Machine-learning estimates, not calculations

crystal & method & remark & work of separation [J/m²] \\
\hline
I4/mmm K2UO4(001) on I-4 Cu2ZnGeTe4(001) & ML-estimated r2SCAN+rVV10 & - & 0.6 \\
cubic PtSn$_{2}$ (110)/chalcopyrite-type ZnSnSb$_{2}$ (110) & ML-estimated r2SCAN+rVV10 & this method failed a lab check: work of separation & 1 \\
Cu3Au-type NbIr$_{3}$ (100)/cubic NbO (100) & ML-estimated r2SCAN+rVV10 & - & 5.4 \\
bcc Cs (110)/NaCl-type TbTe (100) & ML-estimated r2SCAN+rVV10 & - & 0.5 \\
Pm-3m ZrIr3(111) on P4/nmm CaHI(001) & ML-estimated r2SCAN+rVV10 & this method failed a lab check: work of separation & 0.6 \\
cubic Nb$_{3}$Pt (110)/rhombohedral ZnPtF$_{6}$ (01$\bar{1}$2) & ML-estimated r2SCAN+rVV10 & this method failed a lab check: work of separation & 4.6 \\
Pm-3m BaMoO3(100) on F-43m CuI(100) & ML-estimated r2SCAN+rVV10 & this method failed a lab check: work of separation & 0.8 \\
Co(0001) on Si3N4(10−10) (β-silicon nitride structure) & ML-estimated r2SCAN+rVV10 & this method failed its lab check & 2.6 \\
Au (111)–Li$_{2}$CO$_{3}$ (001) interface & ML-estimated r2SCAN+rVV10 & this method failed a lab check: a work of adhesion's change between two substrates & 0.4 \\
Ta (110)–Ti-terminated Ti$_{3}$SiC$_{2}$ (0001) interface & ML-estimated r2SCAN+rVV10 & this method has passed no lab check, and failed one on pairs that react & 4.7 \\
ε-GaSe (0001)/orthorhombic SrZnO$_{2}$ (001) & ML-estimated r2SCAN+rVV10 & - & 0.4 \\
tetragonal Pt$_{2}$Si (100)/cubic NaF (100) & ML-estimated r2SCAN+rVV10 & this method failed a lab check: work of separation & 0.4 \\